formula	space group	case	method	defect formation enthalpy ΔHf [eV]
MnMoO4	Cmmm	neutral O vacancy, O-rich	ML-DFT-r2SCAN	3.61